# Neural-network predictions for real and hypothetical materials

We ran ML-r2SCAN on Dy₂Mg₃Sc in Pmm2 and found that its minimum Drude plasma frequency over polarization directions is 2.77 eV. We ran ML-r2SCAN on CaGa₂Pt₂ in P2₁/m and found that its minimum Drude plasma frequency over polarization directions is 3.15 eV. When AlCa₄Zn₃ in Pmm2 is calculated with ML-r2SCAN, the minimum Drude plasma frequency over polarization directions is 2.59 eV. We ran ML-r2SCAN on Au₂Cu₃NiW₄ in P6₃/mmc and found that its minimum Drude plasma frequency over polarization directions is 2.69 eV. When Cu₃Ga₁₃Ni₃Pd₂ in P4mm is calculated with ML-r2SCAN, the minimum Drude plasma frequency over polarization directions is 4.59 eV. When Ga₈Sr₃Zn₃ in C2/m is calculated with ML-r2SCAN, the minimum Drude plasma frequency over polarization directions is 3.33 eV. We ran ML-r²SCAN+rVV10 on NiSb₄Sc₂ in P4̄m2 and found that its minimum Drude plasma frequency over polarization directions is 2.04 eV. When Ba2LaGe6 in Immm is calculated with ML-r2SCAN, the minimum Drude plasma frequency over polarization directions is 2.13 eV. When LaMnSb₂ in P4/nmm is calculated with ML-r2SCAN, the minimum Drude plasma frequency over polarization directions is 0.81 eV. We ran ML-r2SCAN on Zr8ScTi2MoPt in Pm and found that its minimum Drude plasma frequency over polarization directions is 1.83 eV. When Ag3Sc2SnTe6 in C2/m is calculated with ML-r2SCAN, the minimum Drude plasma frequency over polarization directions is 1.62 eV. We ran ML-r2SCAN on CaLa₅Zn₆ in Cmmm and found that its minimum Drude plasma frequency over polarization directions is 3.04 eV. We ran ML-r2SCAN on N₆Sc₅Ti₃Zr₄ in P4/mmm and found that its minimum Drude plasma frequency over polarization directions is 2.05 eV. We ran ML-r2SCAN on Fe₂NiV₆ in P3̄m1 and found that its minimum Drude plasma frequency over polarization directions is 3.04 eV. We ran ML-r2SCAN on YSc2Ag2 in P4/mbm and found that its minimum Drude plasma frequency over polarization directions is 2.18 eV. When CaHgBi2 in I4/mmm is calculated with ML-r²SCAN+rVV10, the minimum Drude plasma frequency over polarization directions is 2.74 eV.